* GaAgPr(101) surface [Imm2, #44]: an ML model of the study of adsorption in HSE06+D4 (starting from r2SCAN's structures) N adsorption energy (HSE06+D4) -1.13 eV
* AlP0.125As0.875/Al0.0625In0.9375P, strained to GaAs (001): ML-HSE06+SOC (remark: this method failed a lab check) valence band step from In0.9375Al0.0625P to AlAs0.875P0.125 -0.23 eV